# Properties predicted by machine learning for known or invented materials

ML-r2SCAN + SOC gives PuS2H2 (C2/m) a coefficient α of the linear-in-k spin splitting in the conduction band of 0.0000 eV Å.
ML-r²SCAN gives YCu2Ge9Ru3 (C2) an interband imaginary permittivity ε″ at 0.5 eV of 37.7.